Surrogate-model predictions

RuTe$_2$(100) on top of YPtSb(100) by ML-r2SCAN+rVV10 -> work of separation (WoS) 1.43 J m-2
C2/c ZnSiO3(110) on I-42d SiO2(110) by ML-r2SCAN+rVV10 -> work of separation (WoS) 1.7 J m-2
TiS$_3$(001) on top of CaAl$_4$O$_7$(110) by ML-r2SCAN+rVV10 -> work of separation (WoS) 0.43 J m-2
Ag(111) on top of YbIn(111) by ML-r2SCAN+rVV10 -> work of separation (WoS) 2.01 J m-2